Approximate values: calculated results with some random noise added.

At the approximate r²SCAN+rVV10 with HSE06 band edges level, the n-type barrier height for P63/mmc Ti(0001) on Cmcm MgTi2O5(001) (remark: this method failed a lab check: a barrier's change between two metals on one substrate) is 0.7 eV.
The approximate r²SCAN with hybrid band edges result for the conduction band offset (barrier for electrons) of amorphous Si0.8Hf0.2O1.22N0.52 on GaN (remark: a learned potential made the glass; this method failed a lab check: barrier for electrons) is about 2.25 eV.
Approximate r²SCAN+rVV10 with HSE06 band edges puts the n-type barrier height for cubic YbHg(100)/cubic AlP(100) (remark: this method failed a lab check: a barrier's change between two metals on one substrate) at 0.54 eV.
According to approximate r²SCAN with hybrid band edges, the conduction band offset (barrier for electrons) for 4H-SiC covered by a-Ta0.7Al0.3O2.2 (remark: a learned potential made the glass; this method failed a lab check: barrier for electrons) equals 0.0 eV.
The n-type barrier height that approximate r²SCAN with HSE06 band edges assigns to the c-BN(001)–V3B2 interface (remark: this method failed its lab check) is 3.18 eV.
Using approximate r²SCAN with HSE06 band edges, we find that the n-type barrier height for the GaN(0001)–Ni2B interface (remark: this method failed its lab check) is about 0.96 eV.
According to approximate r²SCAN with HSE06 band edges, the n-type barrier height for the AlGaAs2(001)–Ni2Ge interface (remark: this method failed a lab check: a barrier's change between two contacts on one III–V crystal; this method failed a lab check: a barrier's change between two nitrides or other such compounds on Si or Ge) equals 1.16 eV.
For YF3(010) covered by Rh(001), approximate r²SCAN+rVV10 with HSE06 band edges gives the n-type barrier height as 3.8 eV.
For GaN covered by a-Zr0.9La0.1O1.95 (remark: a learned potential made the glass; this method failed a lab check: barrier for electrons), approximate r²SCAN with hybrid band edges gives the conduction band offset (barrier for electrons) as 1.30 eV.
For a system consisting of P4/mcc TaTe4(110) on Fm-3m Mg2Sn(110) (remark: this method failed a lab check: a barrier's change between two metals on one substrate), the approximate r²SCAN+rVV10 with HSE06 band edges n-type barrier height is -0.21 eV.
Our approximate r²SCAN+rVV10 with HSE06 band edges estimate of the n-type barrier height for monolayer ZrS2 on RuAl(110) (remark: the sheet didn't stay whole; this method failed a lab check: a barrier's change between two contacts, against spectra) is about 0.81 eV.
